formula; theory; remark; effective work function of the metal on the dielectric [eV]
a-Al2O3 with an AuRu overlayer; ML-r²SCAN; "a learned potential made the glass; this method failed a lab check"; 4.83
crystalline VC on amorphous HfO2; ML-r²SCAN; "a learned potential made the glass; this method failed a lab check"; 4.51
Ti3Mn on amorphous ZrO2; ML-r²SCAN; "a learned potential made the glass; this method failed a lab check"; 3.74
a-Al2O3 with a Pt3Fe overlayer, interfacial oxygen 7 nm⁻²; ML-r²SCAN; "a learned potential made the glass; this method failed a lab check"; 6.41
a-HfO2 with a crystalline Ti3Mg overlayer; ML-r²SCAN; "a learned potential made the glass; this method failed a lab check"; 3.56
a-ZrO2 with a crystalline Ti3LaC4 overlayer; ML-r²SCAN; "a learned potential made the glass; this method failed a lab check"; 3.58
WCo on amorphous ZrO2; ML-r²SCAN; "a learned potential made the glass; this method failed a lab check"; 4.23
a-HfO2 with a largely disordered SrTa overlayer; ML-r²SCAN; "a learned potential made the glass; this method failed a lab check"; 3.29
a-Al2O3 with a crystalline Nb3VN4 overlayer; ML-r²SCAN; "a learned potential made the glass; this method failed a lab check"; 3.54
a-Al2O3 with a crystalline IrW overlayer, interfacial oxygen 2 nm⁻²; ML-r²SCAN; "a learned potential made the glass; this method failed a lab check"; 4.86
a-SiO2 with a LuW overlayer; ML-r²SCAN; "a learned potential made the glass; this method failed a lab check"; 3.32
a-SiO2 with a Fe3Ir overlayer; ML-r²SCAN; "a learned potential made the glass; this method failed a lab check"; 4.34
a-Al2O3 with a largely disordered AlMo overlayer; ML-r²SCAN; "a learned potential made the glass; this method failed a lab check"; 3.86
a-Al2O3 with a PtY overlayer; ML-r²SCAN; "a learned potential made the glass; this method failed a lab check"; 3.52
a-ZrO2 with a Zn3Mn overlayer; ML-r²SCAN; "a learned potential made the glass; this method failed a lab check"; 3.83
a-HfSiO4 with a largely disordered LuPt overlayer, interfacial oxygen 4.5 nm⁻²; ML-r²SCAN; "a learned potential made the glass; this method failed a lab check"; 4.01
a-HfSiO4 with a crystalline HfNbC2 overlayer; ML-r²SCAN; "a learned potential made the glass; this method failed a lab check"; 4.27
a-HfSiO4 with a Rh3Tc overlayer; ML-r²SCAN; "a learned potential made the glass; this method failed a lab check"; 4.78
ReNi on amorphous HfSiO4; ML-r²SCAN; "a learned potential made the glass; this method failed a lab check"; 4.52
a-ZrO2 with an Y3Ir overlayer; ML-r²SCAN; "a learned potential made the glass; this method failed a lab check"; 3.56
a-ZrO2 with a Sn3Re overlayer, interfacial oxygen 7 nm⁻²; ML-r²SCAN; "a learned potential made the glass; this method failed a lab check"; 4.58
a-Al2O3 with an In3Sc overlayer; ML-r²SCAN; "a learned potential made the glass; this method failed a lab check"; 3.78
a-Al2O3 with a Ga3Bi overlayer; ML-r²SCAN; "a learned potential made the glass; this method failed a lab check"; 4.04
crystalline TaW on amorphous Al2O3; ML-r²SCAN; "a learned potential made the glass; this method failed a lab check"; 4.17
a-ZrO2 with a crystalline Pt3Al overlayer; ML-r²SCAN; "a learned potential made the glass; this method failed a lab check"; 4.84
a-ZrO2 with a crystalline Nb3TcTl4 overlayer, interfacial oxygen 7 nm⁻²; ML-r²SCAN; "a learned potential made the glass; this method failed a lab check"; 4.44
a-Al2O3 with a crystalline Ni3Pt overlayer; ML-r²SCAN; "a learned potential made the glass; this method failed a lab check"; 5.00
a-HfO2 with a largely disordered SrZr overlayer, interfacial oxygen 4.5 nm⁻²; ML-r²SCAN; "a learned potential made the glass; this method failed a lab check"; 3.30
a-Al2O3 with a crystalline RuV overlayer, interfacial oxygen 7 nm⁻²; ML-r²SCAN; "a learned potential made the glass; this method failed a lab check"; 5.01
Pt3Ir on amorphous SiO2; ML-r²SCAN; "a learned potential made the glass; this method failed a lab check"; 5.12
a-Al2O3 with a ReV overlayer; ML-r²SCAN; "a learned potential made the glass; this method failed a lab check"; 4.03
a-ZrO2 with a Sb3Cr overlayer; ML-r²SCAN; "a learned potential made the glass; this method failed a lab check"; 4.53